Ba₄YCuW₂O₁₂(101) (P4/mmm, tetragonal), from the bulk band edges
functional: ML-r2SCAN+U
valence band maximum below the vacuum level: 2.88 eV

SbCr(BO3)2 (R-3), (10-14) surface, from the bulk band edges
functional: ML-r2SCAN+U
valence band maximum below the vacuum level: 6.01 eV

ordered Mg₀.₂₅Zn₀.₇₅Se(213) (I4̄2m, tetragonal), from the bulk band edges
functional: ML-HSE06
valence band maximum below the vacuum level: 6.42 eV

MgCoS₂(103) (P4̄m2, tetragonal), from the bulk band edges
functional: ML-r2SCAN+rVV10
valence band maximum below the vacuum level: 5.96 eV